Estimated by a model fitted to DFT

With ML-HSE, we obtain for a native C interstitial complexed with a substitutional O impurity (Cᵢ–O_C) in C (space group Fd3̄m) (remark: shallow levels aren't counted) a trap level E_t − E_v (1+/2+) of 0.31 eV.